A machine-learned model estimated all of the following values to approximate the stated functional; they are not calculations or measurements. Some random noise has been added.

Going by estimated HSE06, the pair binding energy (energy of the isolated neutral defects minus that of the neutral pair) for the Ca-on-In substitution with an interstitial O atom as its nearest neighbour in In0.5Ga0.5As, with In and Ga in alternate (001) planes (the real alloy is mostly random) should be about 0.9 eV.
The short answer is that the estimated HSE06 pair binding strength (energy by which the neutral pair lies below its separate neutral constituents) for Ca substituting for Al directly beside the Mn interstitial in zinc-blende AlAs is about 2.47 eV.
Estimated HSE06 | a single Te atom replacing N immediately neighbouring the Ag_i defect in GaN (remark: all defects neutral) | binding energy | 0.46 eV
Q: What is the estimated HSE06 binding energy (energy released when two neutral defects form a neutral pair) for SiO2 with the B_i defect sitting right next to Bi at a site normally held by O? A: 3.2 eV.
For the Al monovacancy and the W_Al substitutional defect in adjacent positions in the Al2O3 (R-3c) lattice, the binding energy (energy released when two neutral defects form a neutral pair) expected from estimated HSE06 is 5.35 eV.
For a system consisting of one C atom in place of a host O atom next to an extra Zr atom between lattice sites in HfO2 (Pca21), the estimated HSE06 defect-pair binding energy (all species neutral, positive for attraction) is 5.2 eV.
When Ta on the Mo sublattice as a nearest neighbour of one O atom in an interstitial position in bulk 2H-MoS2 is treated with estimated HSE06, the pair binding energy (neutral charge states, negative if unbound) is about 0.2 eV.
For a complex of the Se_O substitutional defect and the O monovacancy at nearest-neighbour separation in wurtzite ZnO (remark: all defects neutral), we find the estimated HSE06 pair binding energy to be about -0.2 eV.
When the Si vacancy in β-Si3N4 after capturing the N_i defect is treated with estimated HSE06, the defect-pair binding energy (all species neutral, positive for attraction) is 5.97 eV.
Entry for a defect pair in 4H-SiC with a single Cu interstitial next to the Se_C substitutional defect: estimated HSE06 neutral-state binding energy = about -0.3 eV.
Based on estimated HSE06, the pairwise binding energy for As occupying one Y site next to one C atom in an interstitial position in Y2O3 (remark: all defects neutral) is estimated at about 3.90 eV.
Question: For a single Si atom replacing P adjacent to the Au_In substitutional defect in InP, what is the binding energy (neutral pair relative to its separate neutral parts, positive if bound) in estimated HSE06? Answer: 0.5 eV.
When the 1NN complex of Mg at a site normally held by In with substitutional Bi on the P site in InP (remark: all defects neutral) is treated with estimated HSE06, the pair binding energy is about 0.0 eV.
The table lists the estimated HSE06 pair binding energy (energy of the isolated neutral defects minus that of the neutral pair) for the nearest-neighbour pair of an extra Nb atom on the monolayer and one Al atom adsorbed on the sheet in monolayer MoSe2 as about 2.14 eV.
Q: What is the estimated HSE06 binding energy (drop in energy from two distant neutral defects to one neutral pair) for the nearest-neighbour configuration of As at a site normally held by O and one Al atom in an interstitial position in Ga2O3? A: 1.89 eV.
Based on estimated HSE06, the pairing energy (isolated neutral defects minus neutral pair, positive if bound) for F on the N sublattice directly beside C on the N sublattice in GaN (P63mc) is estimated at 3.14 eV.
System: substitutional Cl on the N site and one Co atom in place of a host B atom in adjacent positions in the cubic BN lattice; functional: estimated HSE06; binding energy (cost of moving the two defects far apart, all species neutral): 1.4 eV.
